Machine-learning estimates, not calculations

crystal; functional; remark; work of separation [J/m²]
cubic PrHg (100)/cubic ScAl3 (100) stack; estimated r2SCAN+rVV10; -; 2.1
Pm-3m KMgH3(110) on I-42d CuAlSe2(110); estimated r2SCAN+rVV10; -; 1.2
CuPd(110) on MoN-ended MoN(11−20) (δ-MoN structure); estimated r2SCAN+rVV10; this method has passed no lab check, and failed one on pairs that react; 3.2
cubic La2Sn2O7 (100)/cubic RbF (100) stack; estimated r2SCAN+rVV10; -; 0.4
cubic Ni3Ge (110)/monoclinic As2Se3 (010) stack; estimated r2SCAN+rVV10; this method failed a lab check: work of separation; 2.2
hexagonal RhTe (10-10)/hexagonal Re (10-10) stack; estimated r2SCAN+rVV10; -; 2.7
orthorhombic ZrPtGe (001)/rhombohedral TlErS2 (0001) stack; estimated r2SCAN+rVV10; this method failed a lab check: work of separation; 1.1
tetragonal Hf2Si (101)/trigonal TiTe2 (0001) stack; estimated r2SCAN+rVV10; -; 1.4
TiAl(101) on Sc2O3(110) (bixbyite structure); estimated r2SCAN+rVV10; this method failed a lab check: a work of adhesion's change between two substrates; 1.6
trigonal Li2CeP2 (0001)/cubic BN (110) stack; estimated r2SCAN+rVV10; -; 0.9
trigonal ZrSe2 (0001)/TiO2 (112) [I41/amd] stack; estimated r2SCAN+rVV10; -; 0.2
hexagonal Zr (10-11)/hexagonal Pt2Ge (11-21) stack; estimated r2SCAN+rVV10; -; 4.5
P63/mmc Be(0001) on Pnma Nb2C(100); estimated r2SCAN+rVV10; -; 3.7
hexagonal TaSi2 (0001)/hexagonal Ca5P3O12F (0001) stack; estimated r2SCAN+rVV10; this method failed a lab check: work of separation; 1.1
La(111) on LiGaO2(010) (β-NaFeO2 structure); estimated r2SCAN+rVV10; this method failed a lab check: a work of adhesion's change between two substrates; 2.3
tetragonal CuAu (101)/orthorhombic Ba3P4 (100) stack; estimated r2SCAN+rVV10; this method failed a lab check: work of separation; 1.4
rhombohedral B6P (10-11)/orthorhombic YAlO3 (001) stack; estimated r2SCAN+rVV10; -; 2.4
cubic YMg (110)/monoclinic Hf2Te (001) stack; estimated r2SCAN+rVV10; -; 1.5
cubic Bi2Ru2O7 (110)/monoclinic Hf2Te (100) stack; estimated r2SCAN+rVV10; -; 3.5
Hf (0001) deposited on C49-structured TiSi2 (001); estimated r2SCAN+rVV10; this method has passed no lab check, and failed one on pairs that react; 4.1
hexagonal Nb5N6 (0001)/cubic NiSi2 (111) stack; estimated r2SCAN+rVV10; -; 2.3
hexagonal Er (10-10)/cubic SrF2 (111) stack; estimated r2SCAN+rVV10; this method failed a lab check: work of separation; 0.8
trigonal Ta2N (10-10)/hexagonal GaN (10-10) stack; estimated r2SCAN+rVV10; this method failed a lab check: work of separation; 3.1
hexagonal Cd (10-11)/cubic SnTe (110) stack; estimated r2SCAN+rVV10; this method failed a lab check: work of separation; 0.7
orthorhombic Ir2Si (010)/cubic TiW (110) [bcc (110)] stack; estimated r2SCAN+rVV10; -; 6.1
cubic YMg (100)/orthorhombic Cs2S3 (010) stack; estimated r2SCAN+rVV10; this method failed a lab check: work of separation; 2.7
cubic NbN (100)/tetragonal BaNb7O9 (001) stack; estimated r2SCAN+rVV10; -; 1.2
cubic Fe (110)/orthorhombic TaB (111) stack; estimated r2SCAN+rVV10; -; 4.4
hexagonal PtSb (10-11)/rhombohedral SrNiF6 (11-20) stack; estimated r2SCAN+rVV10; this method failed a lab check: work of separation; 1.2
cubic SrTe (100)/cubic NaI (110) stack; estimated r2SCAN+rVV10; -; 0.3
Im-3m Ta(111) on R-3m RbTbSe2(10-14); estimated r2SCAN+rVV10; this method failed a lab check: work of separation; 1.5
hexagonal V2AlC (0001)/cubic TiPtSn (110) stack; estimated r2SCAN+rVV10; this method failed a lab check: work of separation; 4.1